Machine-learning estimates, not calculations

Ti6O(0001) (P-31c) on NaO(10-10) (P-62m) by surrogate r2SCAN+rVV10 (remark: this method failed a lab check: work of separation) => work of separation (WoS) 4.33 J m⁻²
Ag(111) (Fm-3m) on Ta2Si(112) (I4/mcm) by surrogate r2SCAN+rVV10 => work of separation (WoS) 2.65 J m⁻²
YSi2(001) (I41/amd) on ZnS(100) (F-43m) by surrogate r2SCAN+rVV10 (remark: this method failed a lab check: work of separation) => work of separation (WoS) 1.58 J m⁻²
ZrB12(111) (Fm-3m) on LaAlO3(10-11) (R-3c) by surrogate r2SCAN+rVV10 (remark: this method failed a lab check: work of separation) => work of separation (WoS) 1.71 J m⁻²
VN(100) (Fm-3m) on ErMg(100) (Pm-3m) by surrogate r2SCAN+rVV10 => work of separation (WoS) 2.65 J m⁻²
Sn(110) (I41/amd) on TiAl(110) (P4/mmm) by surrogate r2SCAN+rVV10 => work of separation (WoS) 2.03 J m⁻²
PtTe2(0001) (P-3m1) on Zr2Se(010) (Pnnm) by surrogate r2SCAN+rVV10 => work of separation (WoS) 1.75 J m⁻²
MnIr(101) (P4/mmm) on AlTi4N3(0001) (P63/mmc) by surrogate r2SCAN+rVV10 => work of separation (WoS) 4.89 J m⁻²
Pnma SnSe(100) on R3m MoS2(0001) by surrogate r2SCAN+rVV10 => work of separation (WoS) 0.33 J m⁻²
MgAu(100) (Pm-3m) on Al(111) (Fm-3m) by surrogate r2SCAN+rVV10 => work of separation (WoS) 2.21 J m⁻²
YB6(111) (Pm-3m) on TbZn(110) (Pm-3m) by surrogate r2SCAN+rVV10 => work of separation (WoS) 2.19 J m⁻²
TaRu(110) (P4/mmm) on KBr(110) (Fm-3m) by surrogate r2SCAN+rVV10 (remark: this method failed a lab check: work of separation) => work of separation (WoS) 0.65 J m⁻²
P63/mmc Zr(0001) on P63/mmc WSe2(0001) by surrogate r2SCAN+rVV10 (remark: this method failed a lab check: work of separation) => work of separation (WoS) 1.91 J m⁻²
V6C5(0001) (P3112) on Nb5N6(0001) (P63/mcm) by surrogate r2SCAN+rVV10 => work of separation (WoS) 2.85 J m⁻²
MgI2(01-11) (P-3m1) on MgSc2S4(110) (Fd-3m) by surrogate r2SCAN+rVV10 => work of separation (WoS) 0.49 J m⁻²
TaB(010) (Cmcm) on CaI2(0001) (P-3m1) by surrogate r2SCAN+rVV10 (remark: this method failed a lab check: work of separation) => work of separation (WoS) 0.34 J m⁻²